ML estimates (not simulated directly)

Within ML-DFT-HSE06, F replacing O in cubic SnBaO₃ in Pm3̄m, No. 221 (remark: further charges may be stable) is found to have a (+/0) CTL below the CBM of 0.01 eV.

Interstitial Cs in Cs2ZnTe2 in P42/mcm was studied in ML-r2SCAN with HSE06 band edges (remark: further charges may be stable), where its (+/0) CTL below the CBM equals 0.11 eV.